Machine-learning estimates for known or invented materials (not simulated directly):

Si/AlAs0.5P0.5 on Ge(001); ML-HSE06 + SOC (remark: this method failed a lab check); E_c(AlAs0.5P0.5) - E_c(Si) 0.46 eV
crystalline Ti3HfC4 on amorphous Al2O3 with 4.5 O/nm² between them; ML-r2SCAN (remark: a learned potential made the glass; this method failed a lab check); Φ_m,eff 3.69 eV
rhombohedral TcSrF6 [R-3m, #166], at 300 K; ML-r2SCAN; lattice thermal conductivity without isotope scattering 1.35 W/m·K
orthorhombic Sc2BeTe4 [Pnma, #62], temperature: 300; ML-r2SCAN; r2SCAN-BTE orientationally averaged lattice thermal conductivity at 300 K in the isotopically pure limit 3.9 W/m·K
tetragonal Al2AgCo [P4/mmm, #123]; ML-r2SCAN, from the Fermi surface; average Drude plasma frequency 5.67 eV
β-Al0.25In0.25Ga1.5O3/β-AlGaO3 on β-Al1.25In0.25Ga0.5O3(010); an ML model of a dielectric-dependent hybrid + SOC (remark: this method failed a lab check); E_v(β-Al0.25In0.25Ga1.5O3) - E_v(β-AlGaO3) 0.05 eV
stack of two SrHCl monolayers; ML-r2SCAN+rVV10 (remark: this method failed a lab check); separation energy per unit area 0.374 J m-2
lanthanum disilicate (011)/magnesium telluride (10-10) interface; ML-r2SCAN+rVV10 with HSE06 band edges; E_v(La2Si2O7) - E_v(MgTe) -2.32 eV
orthorhombic SnZrCe2O8 [Cmmm, #65]; ML-PBE0; static k value 28.0
rhombohedral Sn15SiS32 [R-3m, #166], (01-18) surface plane; ML-r2SCAN+rVV10; surface energy per unit area 0.49 J m-2
tetragonal LuCr2 [I4/mmm, #139], (105) surface plane; ML-r2SCAN; work function 3.44 eV
rhombohedral CdZnAl4S8 [R3, #146]; ML-G0W0 with spin-orbit coupling; predicted VBM–CBM gap 4.34 eV